a-Ge0.5La0.27P0.23Ox
functional: ML-r²SCAN+rVV10
remark: a learned potential made the glass
average cation CN: 5.07

a-Zn0.72Ge0.15Si0.09Ga0.04Ox
functional: ML-r²SCAN+rVV10
remark: a learned potential made the glass
average cation CN: 4.23

amorphous N60B31Mg9 oxynitride with 50% N
functional: ML-r²SCAN+rVV10
remark: a learned potential made the glass
average cation CN: 3.88

amorphous Ta43Ti28Zr25Bi4 oxide
functional: ML-r²SCAN+rVV10
remark: a learned potential made the glass
average cation CN: 5.91